Estimates, from a fitted model

Columns: ML-estimated highest phonon frequency ω_max [cm⁻¹]; ML-estimated Debye temperature [K]
LuFeS₃ is 361 270
LiSbN₂ is 752 476
HfC5Br3F5 is 1752 149
Ag2S3Se (space group P21/c) is 411 179
CrZnO₄ is 950 435
RbSm(CS3)2 is 1055 209
ZnIn₂O₄ is 620 431
K₄Yb₂SnP₆O₂₂ is 1182 389